These calculated values have been blurred a little, so none is exact

Compound & Space group & System & Functional & Remark & Result \\
\hline
Al2O3 & C2/m & Ar migration by the interstitial mechanism, θ-phase, charge 0 & approximate r²SCAN & - & migration energy barrier along the [0 1 0] direction 0.71 eV \\
BeO & P63mc & Zr migration by the interstitial mechanism, wurtzite, charge +2 & approximate HSE06 & If the spin changes on the way, to 2 unpaired electrons, the barrier in r2SCAN could be as low as 1.98 eV & migration barrier in the (0 0 1) plane 2.22 eV \\
α-quartz GeO₂ & - & Laᵢ diffusion, q=+3 & approximate r²SCAN & - & migration energy barrier along the [0 0 1] direction 0.46 eV \\
garnet Al₅O₁₂Y₃ & - & Pᵢ diffusion, q=-1 & approximate r²SCAN & In r2SCAN a form with the displaced host atom further from the guest, or the host further rearranged, lies up to 0.3 eV below the lowest compact form & Em (3D) 0.89 eV \\